Estimates, from a fitted model

Each compound, then its ML-estimated mean atomic volume [Å³ per atom]
Si2I2O, 30.6
niobium thallium chromium chloride Nb6Tl2CrCl18, 23.1
Immm CeMg5I2, 28.0
R-3 TeCs2I6O18, 17.05
P4Pt, 16.62
FeB2As, 10.10
strontium copper zinc oxide Sr0.2Cu0.8ZnO2, 11.14
Ibam Na2Fe3Se4, 21.5
copper lanthanum iodide Cu0.88La0.12I (F-43m, no. 216), 28.9
sodium samarium platinum oxide NaSm2PtO6, 12.75
Au2K6CsO6F, 20.6
molybdenum(II) oxide, 11.21
BaNaLaSi2O7, 14.44
SrCd5Co, 22.6
Ba2FeBiSe5, 29.3
SrGe2S3, 23.5